At the ML-r²SCAN with HSE06's shift level, amorphous boron silicon yttrium oxide (B₀.₄₅Si₀.₃₁Y₀.₂₄O₁.₆₅₅) (remark: a learned potential made the glass; this method failed a lab check) shows a predicted E_Tauc of 6.73 eV.

At the ML-r²SCAN with HSE06's shift level, amorphous zirconium barium hafnium scandium oxide (Zr₀.₄₆Ba₀.₂₆Hf₀.₂Sc₀.₀₈O₁.₇) (remark: a learned potential made the glass; this method failed a lab check) shows a predicted E_Tauc of 5.29 eV.

According to ML-r²SCAN with HSE06's shift, amorphous lutetium aluminum zirconium strontium oxide (Lu₀.₅₆Al₀.₂₁Zr₀.₁₃Sr₀.₁O₁.₅₁₅) (remark: a learned potential made the glass; this method failed a lab check) has a predicted E_Tauc of 5.30 eV.

At the ML-r²SCAN with HSE06's shift level, amorphous Zr70Y18Si12 oxide (remark: a learned potential made the glass; this method failed a lab check) shows a predicted E_Tauc of 5.24 eV.

At the ML-r²SCAN with HSE06's shift level, amorphous silicon aluminum strontium oxide (Si₀.₆₃Al₀.₂₈Sr₀.₀₉O₁.₇₇) (remark: a learned potential made the glass; this method failed a lab check) shows a predicted E_Tauc of 6.67 eV.

At the ML-r²SCAN with HSE06's shift level, amorphous Ta97Fe3 oxide (remark: a learned potential made the glass; this method failed a lab check) shows a predicted E_Tauc of 4.60 eV.

According to ML-r²SCAN with HSE06's shift, amorphous tantalum yttrium hafnium oxide (Ta₀.₆₄Y₀.₂Hf₀.₁₆O₂.₂₂) (remark: a learned potential made the glass; this method failed a lab check) has a predicted E_Tauc of 4.81 eV.

According to ML-r²SCAN with HSE06's shift, amorphous hafnium silicon scandium oxide (Hf₀.₆₇Si₀.₂₄Sc₀.₀₉O₁.₉₅₅) (remark: a learned potential made the glass; this method failed a lab check) has a predicted E_Tauc of 5.69 eV.

At the ML-r²SCAN with HSE06's shift level, a-Si₂₁.₆La₁₆.₃O₅₀.₉N₁₁.₂ (remark: a learned potential made the glass; this method failed a lab check) shows a predicted E_Tauc of 4.92 eV.

According to ML-r²SCAN with HSE06's shift, amorphous Sb67As8S15Te10 (remark: a learned potential made the glass; this method failed a lab check) has a predicted E_Tauc of 0.30 eV.

At the ML-r²SCAN with HSE06's shift level, amorphous Co54Ba46 oxide (remark: a learned potential made the glass; this method failed a lab check) shows a predicted E_Tauc of 3.79 eV.

According to ML-r²SCAN with HSE06's shift, a-Al₂₄.₃Si₉.₉Hf₅.₆O₄₅.₈N₁₄.₅ (remark: a learned potential made the glass; this method failed a lab check) has a predicted E_Tauc of 4.80 eV.